Neural-network predictions for real and hypothetical materials.

Crystal; Space group; System; Functional; Result
orthorhombic Y₂CuO; No. 63; -; ML-r2SCAN+rVV10; ωp 3.35 eV
monoclinic PbGaUO₅; No. 15; -; ML-r2SCAN+U; conduction-band effective mass 10.7 m_e
orthorhombic CaZnO₂; No. 31; at 300 K; ML-r2SCAN meta-GGA; monoisotopic lattice thermal conductivity 9.8 W/(m K)
triclinic Rb₂Sr₂Ca₃H₁₂; No. 1; -; ML-r2SCAN meta-GGA; bulk modulus 28.3 GPa